These notes report only estimates from a machine-learned model of what the named methods would give, not calculations or measurements. Some random noise has been added.

Within the ML-HSE06 approximation, the binding energy of the added interstitial for the defect in Ge (Fd-3m) made by adding an interstitial Zn atom to a monovacancy with two B substituted in its first shell (remark: all defects neutral) takes the value 4.36 eV.
The ML-HSE06 number for the pair binding energy (energy of the isolated neutral defects minus that of the neutral pair) of the Sb-on-Ge substitution and Sc at an interstitial site in adjacent positions in the SiGe lattice is 0.1 eV.
For one Mg atom in place of a host Ge atom with the H interstitial as its nearest neighbour in Ge (Fd-3m), the defect binding energy (pair and separate parts all uncharged, positive means bound) at the ML-HSE06 level of theory is 1.6 eV.
The ML-HSE06 result for the complex binding energy (sum of the two neutral formation energies minus that of the neutral pair) of N substituting for Ge directly beside one vanadium atom in an interstitial position in Ge is 3.52 eV.
Our ML-HSE06 estimate of the defect-pair binding energy (all species neutral, positive for attraction) for the nearest-neighbour pair of Br at a site normally held by Si and B occupying one Si site in SiGe (F-43m) is 1.20 eV.
Turning to a defect pair in SiGe, ordered as zinc blende (the real alloy is random) with substitutional Bi on the Ge site next to the Bi_Ge substitutional defect, the ML-HSE06 association energy (energy released on pairing, with all species neutral) amounts to 0.2 eV.
Method: ML-HSE06; property: neutral complex binding energy; structure: the V_Ge defect next to one O atom in place of a host Si atom in SiGe, ordered as zinc blende (the real alloy is random); value: 1.31 eV.
With exchange and correlation described by ML-HSE06, the pair binding energy (energy of the isolated neutral defects minus that of the neutral pair) for H substituting for Ge and a single Zr atom replacing Si in adjacent positions in the SiGe, ordered as zinc blende (the real alloy is random) lattice is 3.28 eV.
Next is the nearest-neighbour configuration of Sc occupying one Si site and one Mg atom in place of a host Si atom in silicon, where ML-HSE06 puts the pair dissociation energy (energy needed to split the neutral pair into isolated neutral defects) at about 2.4 eV.
ML-HSE06 puts the defect binding energy (pair and separate parts all uncharged, positive means bound) for SiGe, ordered as zinc blende (the real alloy is random) containing the Sc-on-Ge substitution and the Br_Ge substitutional defect as nearest neighbours at 1.33 eV.
